Surrogate-model predictions

crystal  functional  remark  work of separation [J/m²]
P-3m1 Ti2O(0001) on P-3m1 La2O3(01-11)  estimated r2SCAN+rVV10  this method failed a lab check: work of separation  1.9
R3m GeTe(11-20) on Ama2 Sr2SnS4(010)  estimated r2SCAN+rVV10  -  0.5
Fm-3m ThP(100) on Fm-3m Ir(110)  estimated r2SCAN+rVV10  -  3.8
Cu3Au-type HfIr3(111)/tetragonal InGaP2(100) [zincblende (110)] interface  estimated r2SCAN+rVV10  this method failed a lab check: work of separation  3.1
I4mm BaSrTi2O6(100) [perovskite (110)] on Pa-3 PtP2(110)  estimated r2SCAN+rVV10  -  1.4
P6/mmm NbB2(0001) on Fd-3m Si(110)  estimated r2SCAN+rVV10  this method failed a lab check: work of separation  4.3
Mg-terminated MgB2(0001) (aluminium diboride structure) with an Y(0001) overlayer  estimated r2SCAN+rVV10  this method has passed no lab check, and failed one on pairs that react  2
Pm-3m NbIr3(100) on Cmcm LaRh(111)  estimated r2SCAN+rVV10  -  3.8
cubic FeRh(110)/cubic ScPt(110) interface  estimated r2SCAN+rVV10  -  3
tetragonal Ni3P(110)/cubic KCl(100) interface  estimated r2SCAN+rVV10  this method failed a lab check: work of separation  0.4
InSe(0001) [P63/mmc]/trigonal La2O2S(0001) interface  estimated r2SCAN+rVV10  -  0.4
tetragonal TaTe4(110)/cubic OsSi(110) interface  estimated r2SCAN+rVV10  this method failed a lab check: work of separation  1.6
orthorhombic BaPd(010)/hexagonal Tm(0001) interface  estimated r2SCAN+rVV10  -  1.4
zircon-type ZrSiO4(110)/tetragonal CdZnTe2(112) [zincblende (110)] interface  estimated r2SCAN+rVV10  -  0.5
tetragonal Zr2Ni(110)/rhombohedral InSe(0001) interface  estimated r2SCAN+rVV10  this method failed a lab check: work of separation  2.2
C49 ZrSi2(001)/cubic NiAl(110) interface  estimated r2SCAN+rVV10  -  2.7
Pnnm OsAs2(010) on F-43m GaP(100)  estimated r2SCAN+rVV10  -  1.6
Pm-3m TiIr3(110) on Pna21 ZnGeN2(010)  estimated r2SCAN+rVV10  this method failed a lab check: work of separation  2.9
full-Heusler Co2FeAl(111)/monoclinic Ni3Sn4(100) interface  estimated r2SCAN+rVV10  -  3.6
hexagonal SrPd5(0001)/orthorhombic YAlO3(110) interface  estimated r2SCAN+rVV10  this method failed a lab check: work of separation  1.4
I4/mmm Mn3Ga(001) on Fd-3m NdPt2(110)  estimated r2SCAN+rVV10  -  3.4
D03 LaMg3(100)/tetragonal Pt2Si(100) interface  estimated r2SCAN+rVV10  -  3
Pnnm PtO2(100) on I-42d ZnSnP2(110)  estimated r2SCAN+rVV10  -  2.7
hexagonal AuSn(0001)/rhombohedral RbSmO2(10-14) interface  estimated r2SCAN+rVV10  this method failed a lab check: work of separation  1